Surrogate-model predictions

ML-HSE06 predicts that a nearest-neighbor pair of a Mo atom occupying a Hf site and Mg substituting for Hf in monoclinic HfO2 (remark: shallow levels aren't counted) has a E(0/-1) − E_VBM of 3.09 eV.
estimated HSE06 predicts that Be on Si's site next to Ge on Si's site in 3C-SiC [F-43m] has a binding energy (positive if they attract) (between neutral defects) of -0.04 eV.
surrogate HSE06 predicts that Cd on Zr's site next to W on Zr's site in m-ZrO2 (remark: shallow levels aren't counted) has a +2/+1 charge-state transition energy above the VBM of 0.74 eV.